Estimated by a model fitted to DFT

1. Pnma TiSi(001) on P63/mmc Hf2S(10-10): surrogate r2SCAN+rVV10 work of separation 2.2 J m⁻²
2. Sc(0001)/ZrC(110) interface: surrogate r2SCAN+rVV10 (remark: this method has passed no lab check, and failed one on pairs that react) work of separation 4.2 J m⁻²
3. tetragonal Ti₄O₅(001) on a cubic V₃Si(100) substrate: surrogate r2SCAN+rVV10 work of separation 3.2 J m⁻²
4. cubic Ge(111) on a rhombohedral Cs₂O(0001) substrate: surrogate r2SCAN+rVV10 work of separation 0.6 J m⁻²
5. monoclinic As₂Te₃(001) on an orthorhombic CaNb₂O₆(100) substrate: surrogate r2SCAN+rVV10 work of separation 0.4 J m⁻²
6. orthorhombic ScGe(001) on a rhombohedral CuInO₂(011̄2) substrate: surrogate r2SCAN+rVV10 (remark: this method failed a lab check: work of separation) work of separation 1.5 J m⁻²
7. rhombohedral Ti₂O₃(0001) on a rhombohedral CdCl₂(0001) substrate: surrogate r2SCAN+rVV10 (remark: this method failed a lab check: work of separation) work of separation 0.7 J m⁻²
8. orthorhombic Cu₂SnTe₃(121) on a rhombohedral ZnSnF₆(011̄2) substrate: surrogate r2SCAN+rVV10 (remark: this method failed a lab check: work of separation) work of separation 0.5 J m⁻²
9. tetragonal Bi₂O₂Se(101) on a tetragonal BaCu₂O₂(112) substrate: surrogate r2SCAN+rVV10 work of separation 0.8 J m⁻²
10. cubic SmRh(111) on a cubic LaCd(111) substrate: surrogate r2SCAN+rVV10 work of separation 2.8 J m⁻²
11. rhombohedral PtCoO₂(011̄2) on an orthorhombic Cr₃C₂(101) substrate: surrogate r2SCAN+rVV10 work of separation 3.4 J m⁻²
12. tetragonal Ti₄O₅(100) on an orthorhombic Pd₃Te₂(110) substrate: surrogate r2SCAN+rVV10 work of separation 2.5 J m⁻²
13. trigonal Ni₂In₃(0001) on a rhombohedral HgIn(011̄2) substrate: surrogate r2SCAN+rVV10 work of separation 1.6 J m⁻²
14. Pm-3m NbO(110) on P42/mnm TiO2(110): surrogate r2SCAN+rVV10 (remark: this method failed a lab check: work of separation) work of separation 1.7 J m⁻²
15. Fe(110)/TiB(210) interface: surrogate r2SCAN+rVV10 (remark: this method has passed no lab check, and failed one on pairs that react) work of separation 4.5 J m⁻²
16. cubic ErMg(100) on a cubic Fe₄N(100) substrate: surrogate r2SCAN+rVV10 work of separation 3.2 J m⁻²
17. Ba(110)/CaCO₃(101̄4) interface: surrogate r2SCAN+rVV10 (remark: this method failed a lab check: a work of adhesion's change between two substrates) work of separation 0.5 J m⁻²
18. monoclinic BiVO₄(010) on a monoclinic LiTa₃O₈(110) substrate: surrogate r2SCAN+rVV10 work of separation 0.6 J m⁻²
19. monoclinic NbSe₃(001) on a cubic HoN(100) substrate: surrogate r2SCAN+rVV10 (remark: this method failed a lab check: work of separation) work of separation 0.9 J m⁻²
20. cubic YPo(100) on a W(100) [Im3̄m] substrate: surrogate r2SCAN+rVV10 work of separation 2.6 J m⁻²
21. hexagonal Mg(101̄0) on an orthorhombic Ga(100) substrate: surrogate r2SCAN+rVV10 work of separation 1.4 J m⁻²
22. Pm-3m Ba3SnO(110) on Cc Cu2GeSe3(010): surrogate r2SCAN+rVV10 (remark: this method failed a lab check: work of separation) work of separation 1.6 J m⁻²
23. cubic Ti₃AlC(110) on a hexagonal SrAgP(101̄0) substrate: surrogate r2SCAN+rVV10 (remark: this method failed a lab check: work of separation) work of separation 2.2 J m⁻²
24. rhombohedral Ba₂PCl(101̄4) on a cubic KCl(100) substrate: surrogate r2SCAN+rVV10 work of separation 0.6 J m⁻²
25. tetragonal CoSn₂(101) on a hexagonal YCo₅(101̄0) substrate: surrogate r2SCAN+rVV10 work of separation 2.9 J m⁻²
26. orthorhombic CaTi₂O₄(001) on a cubic NaBr(100) substrate: surrogate r2SCAN+rVV10 (remark: this method failed a lab check: work of separation) work of separation 0.6 J m⁻²
27. tetragonal CuAl₂(110) on a rhombohedral Ga₂O₃(011̄2) substrate: surrogate r2SCAN+rVV10 (remark: this method failed a lab check: work of separation) work of separation 2.1 J m⁻²
28. orthorhombic Ag₃PS₄(100) on a cubic Rb₂PtCl₆(110) substrate: surrogate r2SCAN+rVV10 work of separation 0.3 J m⁻²
29. Nb(110)/corundum-structured Ga₂O₃(0001) interface: surrogate r2SCAN+rVV10 (remark: this method failed a lab check: a work of adhesion's change between two substrates) work of separation 1.9 J m⁻²
30. hexagonal Ti₂AlN(0001) on a tetragonal CuBSe₂(101) substrate: surrogate r2SCAN+rVV10 (remark: this method failed a lab check: work of separation) work of separation 3 J m⁻²
31. tetragonal TaRu(101) on a cubic Th₃Sb₄(110) substrate: surrogate r2SCAN+rVV10 (remark: this method failed a lab check: work of separation) work of separation 2.3 J m⁻²
32. cubic NbC(100) on a tetragonal Y₂BiO₂(103) substrate: surrogate r2SCAN+rVV10 work of separation 1.3 J m⁻²